Surrogate-model predictions

a film of rhombohedral Al4C3(0001) on tetragonal SnO2(101) was studied in ML-predicted r2SCAN+rVV10, where its work per unit area to separate the interface into two free surfaces equals 1.71 J/m2.
a film of cubic BaTe(100) on orthorhombic SiS2(010) was studied in ML-predicted r2SCAN+rVV10, where its work per unit area to separate the interface into two free surfaces equals 0.19 J/m2.
Within ML-predicted r2SCAN+rVV10, a film of monoclinic NbAs2(20-1) on cubic CeO2(111) (remark: this method failed a lab check: work of separation) is found to have a work per unit area to separate the interface into two free surfaces of 1.09 J/m2.
a film of cubic TiC(100) on monoclinic Co2Al9(001) was studied in ML-predicted r2SCAN+rVV10, where its work per unit area to separate the interface into two free surfaces equals 2.89 J/m2.
Within ML-predicted r2SCAN+rVV10, a Sr(001) coating on ReO3(110) (remark: this method has passed no lab check, and failed one on pairs that react) is found to have a reversible work per unit area to separate the interface into two free surfaces of 2.24 J/m2.
Within ML-predicted r2SCAN+rVV10, a Pd(001) coating on NbB(010) (remark: this method has passed no lab check, and failed one on pairs that react) is found to have a reversible work per unit area to separate the interface into two free surfaces of 4.85 J/m2.
Within ML-predicted r2SCAN+rVV10, a film of C49 ZrSi2(001) on TaN(11-20) [P-62m] is found to have a work per unit area to separate the interface into two free surfaces of 2.5 J/m2.
Within ML-predicted r2SCAN+rVV10, Pm-3m FeNi3(100) on R32 Ni3Se2(11-20) is found to have a work per unit area to separate the interface into two free surfaces of 3.66 J/m2.